Estimates, from a fitted model

Nb₀.₉Hf₀.₁ -> ML-estimated θ_D: 208 kelvin
Ge₀.₅₅Sn₀.₄₅O₂ (space group P4₂/mnm) -> ML-estimated band gap: 4.12 electron-volts
Tm₂.₇Hf₀.₃B₁₀Si₄Co₂₉ -> ML-estimated elastic constant C44: 120 GPa
Li₂PdC₂ -> ML-estimated band gap: 1.79 electron-volts
NaYSe₂ -> ML-estimated band gap: 3.06 electron-volts
KBr₀.₆₇Cl₀.₃₃ -> ML-estimated elastic constant C44: 5.5 GPa
Ca2ZnWO6 -> ML-estimated static relative permittivity: 18.4
Nd₁₃N₃Se₆O₉ -> ML-estimated Vickers hardness: 6.5 GPa
NH₄Sb₄O₆Br -> ML-estimated elastic constant c12: 35.0 GPa
Rh0.5Ir0.5Br3 (space group C2/m) -> ML-estimated band gap: 1.73 electron-volts
GaSe₄Cl₄ -> ML-estimated mean atomic volume: 30 Å³ per atom
LuIr₂Ge₂ -> ML-estimated volume resistivity: 169 μΩ-cm
ordered GeTe₀.₈S₀.₂ -> ML-estimated band gap: 0.70 electron-volts
Dy4CoRh (space group F-43m) -> ML-estimated a-axis lattice constant: 10.53 Å
HfCe₃O₈ -> ML-estimated static relative permittivity: 27.0
Ga₁₃Cs₃S₂₁ -> ML-estimated mean atomic volume: 25 Å³ per atom